1. film of CoSi(110) (P213) on MoS2(0001) (R3m), fit 2: ML-r2SCAN+rVV10 with HSE06 band edges (remark: this method failed a lab check) Schottky barrier Φ_n 0.6 eV